Values estimated by a neural network:

According to ML-r2SCAN meta-GGA, Nb/P site exchange in NbPO5 (#14) (charge: 0) has an energy required to interchange two atoms on nearby lattice sites of 2.44 eV.

At the ML-r2SCAN+rVV10 level, 1L ZrSe2 supported on Re (10-10) shows a work of separation without relaxation of 1.93 J m⁻².